Machine-learning estimates, not calculations

ML-estimated r2SCAN+rVV10 predicts that the Co2FeAl (111) (Fm-3m)/ScSi (111) (Cmcm) interface has an interface separation energy of 3.55 J/m². ML-estimated r2SCAN+rVV10 predicts that the NbPd3 (001) (I4/mmm)/PbTiO3 (100) (Pm-3m) interface (remark: this method failed a lab check: work of separation) has an interface separation energy of 2.78 J/m². ML-estimated r2SCAN+rVV10 predicts that P63/mmc MnSb(10-10) on Pm-3m BaSnO3(100) (remark: this method failed a lab check: work of separation) has an interface separation energy of 1.1 J/m². ML-estimated r2SCAN+rVV10 gives the LaBr3 (10-10) (P6_3/m)/CdTe (111)B (F-43m) interface an interface separation energy of 0.26 J/m². ML-estimated r2SCAN+rVV10 predicts that P4/mbm Mo3B2(100) on Pm-3m NdZn(111) has an interface separation energy of 3.56 J/m². ML-estimated r2SCAN+rVV10 gives Ce (111) bonded to B-terminated aluminium diboride-structured ZrB2 (0001) (remark: this method has passed no lab check, and failed one on pairs that react) a work of interfacial separation per unit area of 5.74 J/m². ML-estimated r2SCAN+rVV10 gives the Co2MnSi (110) (Fm-3m)/CoGe2 (110) (Cmce) interface an interface separation energy of 3.27 J/m². ML-estimated r2SCAN+rVV10 gives the YSi (001) (Cmcm)/Sc2S3 (001) (Fddd) interface (remark: this method failed a lab check: work of separation) an interface separation energy of 1.5 J/m². ML-estimated r2SCAN+rVV10 predicts that the LaB6 (111) (Pm-3m)/CuAu3 (111) (Pm-3m) interface has an interface separation energy of 2.03 J/m². ML-estimated r2SCAN+rVV10 gives the Si3Ge (110) (P-4m2) [diamond structure (100)]/ScNiSb (110) (F-43m) interface an interface separation energy of 1.85 J/m². ML-estimated r2SCAN+rVV10 gives the LaNi2 (100) (Fd-3m)/KLaO2 (10-14) (R-3m) interface (remark: this method failed a lab check: work of separation) an interface separation energy of 1.12 J/m². ML-estimated r2SCAN+rVV10 predicts that the Ta (110) (Im-3m)/LaRu2 (100) (Fd-3m) interface has an interface separation energy of 4.24 J/m².